ML estimates for known or invented materials.

We ran ML-r2SCAN on Mg2Ag4GaYb3 in #115 and found that its energy of formation is -0.30 eV/atom. When Ta24W7Bi in #69 is calculated with ML-r2SCAN, the energy of formation is 0.02 eV/atom. We ran ML-r2SCAN on Ba5Zn in P4/mmm and found that its energy of formation is -0.06 eV/atom. When K3La3HfS8 in R-3m is calculated with ML-r²SCAN+rVV10, the energy of formation is -2.13 eV/atom. When NaAu2In3 in Cmcm is calculated with ML-LDA, the energy of formation is -0.24 eV/atom. When Ti4W6O25 in P3 is calculated with ML-r²SCAN+U, the energy of formation is -2.54 eV/atom. When Ba3Mg3Ir2Ru in #70 is calculated with ML-r2SCAN, the energy of formation is -0.12 eV/atom. When Zn4Hg6Se5S5 in #156 is calculated with ML-r²SCAN+D4, the energy of formation is -0.44 eV/atom.